A fitted model's guesses for materials that may not exist

We ran ML-r²SCAN shifted to the HSE06 gap on CeVO4Cl (space group C2/m) and found that its RI (long-wavelength limit) is 2.27.

When Ca3Pd7Au2 (space group R-3m) is calculated with ML-r2SCAN, the estimated E_gap with SO coupling is 0.00 eV.

We ran ML-r²SCAN+rVV10 on triclinic C14H24CuN2Ir10P4 (space group P-1) and found that its band-gap shift per unit pressure is -6 meV/GPa.

When trigonal Cl1 Ge1 I1 Sc2 (space group P-3m1) is calculated with ML-r²SCAN+rVV10 and r²SCAN, the frequency of the highest polar LO mode is 315 cm^-1.

We ran ML-r²SCAN with HSE06 band edges on the CdSe(000-1)–TiSb2 interface (remark: this method failed a lab check) and found that its hole barrier height is 1.30 eV.

We ran ML-r²SCAN+rVV10 on tetragonal C17H17N3O4 (space group I4/mmm) and found that its m_e* (DOS) is 7.3 m₀.

When trigonal Cs3 La1 Mo2 O6 (space group P-3m1) is calculated with ML-r²SCAN+rVV10, the estimated minimum vertical band gap in the presence of SOC is 1.66 eV.

When trigonal In2 Mg1 Ru3 (space group P-3m1) is calculated with ML-r2SCAN, the reflectance at a wavelength of 550 nm is 46.0 %.